Estimates, from a fitted model

For each compound: ML-estimated band gap [eV]; ML-estimated Young's modulus [GPa]
CaNPO₂ (I4/mcm), 5.63 140
ErBiTe₀.₅W₁.₅O₉ (Pnma), 3.09 130
TeO0.4N1.6, 2.16 27
BaK2SiSe4, 3.29 30
BaH₆Ge₂O₈, 5.20 55
Rb2Zn(SeO3)2 (R-3m), 5.07 52
H₆Pb₃C₂F₁₄, 5.48 27
Cs₂SnBr₀.₅Cl₅.₅, 4.21 14
CsZnSb0.9As0.1, 1.03 42
BaBi₂(P₂O₇)₂, 4.15 90
Na₂TeWS₆, 1.96 26
Mg4P2Cl3, 2.79 66
Cs₀.₂₅Na₂.₇₅PS₂Se₂, 2.94 23
AgPt₂S₄ (silver platinum sulfide), 0.82 70
Sb₂S₂.₂Se₀.₈, 1.46 38
Y₀.₉₄Bi₀.₀₆O₀.₇H₁.₆ (Fm-3m), 1.79 120
Y₀.₇Ho₀.₃GeNO₂, 3.98 160
C₀.₂₅N₀.₇₅, 3.95 19
Co₀.₂Mn₀.₈Cr₂O₄ (cobalt manganese chromium oxide), 2.76 190
Ba₃GeSb₂Se₈, 1.11 43
Ag₀.₈Na₁.₂S (silver sodium sulfide), 2.20 45
RhFeSeO₆ (P4₂nm), 1.69 180
Sr₄Se₃O₄, 1.95 65
intermetallic TaIrSn₀.₄Bi₀.₆, 0.74 160
Cs₂Al₂Te₅ (cesium aluminum telluride), 1.92 18
La3AsSe3.5S1.5Br2, 2.21 53
AuVSe2, 0.35 76
Li₄ZnP₂ (lithium zinc phosphide), 1.87 67
Cs₃Cr₂As₃Se₁₂, 1.09 24
AlKS₂ (aluminum potassium sulfide), 4.48 31
Sr2YZn4As5, 0.73 90
Rb₂SrTa₂O₇ (rubidium strontium tantalum oxide) (I4/mmm), 3.81 140